Compound  Method  Remark  Energy of formation ΔEf [eV per atom]
amorphous As10Si87S3  ML-r²SCAN+rVV10  a learned potential made the glass  0.13
WCoB metallic glass (atomic ratio W:Co:B = 57:21:22)  ML-r²SCAN  a learned potential made the glass  0.15
amorphous Si34Ag11W4Se51  ML-r²SCAN+rVV10  a learned potential made the glass  -0.20
a-Ga–Zr–O (30.8 at.% Ga, 7.7 at.% Zr and 61.5 at.% O)  ML-r²SCAN+rVV10  a learned potential made the glass  -2.36